At the ML model of a dielectric-dependent hybrid + spin-orbit coupling level, the junction between YInO3 and LaGa0.75Sc0.25O3, coherently strained to (001)-oriented LaGa0.75Sc0.25O3 (remark: this method failed a lab check) shows a valence-band edge of the first layer above that of the second layer of 0.3 eV.

At the ML-r²SCAN+rVV10 with HSE06 band edges level, an InSe(0001) (P6_3/mmc)/Si(110) heterostructure, lattice match 3 shows a valence-band edge of the film above that of the substrate of 0.1 eV.

According to ML-r2SCAN, Sc5Rh6In (Immm) has a bulk modulus of 154 GPa.

According to ML-r²SCAN+rVV10, non-crystalline Sc–Sn–Te (47 at.% Sc, 20 at.% Sn and 33 at.% Te) (remark: a learned potential made the glass) has a dens. of 5.0 g cm⁻³.

According to ML-r²SCAN+rVV10, the CoF2(100)/MgO(100) interface (remark: this method failed a lab check) has an interface separation energy of 1.0 J m-2.

According to ML-r²SCAN+rVV10, the MgO2H2(0001)/Ta(110) interface (remark: this method failed a lab check) has an interface separation energy of 0.7 J m-2.

According to ML-r2SCAN, the (20-21) surface of YHf3N5 (P63/mmc) has a specific surface energy of 1.6 J m-2.

At the ML-r²SCAN and HSE06 level, Sc2MnS4 (P2/m, monoclinic) shows a static k value of 19.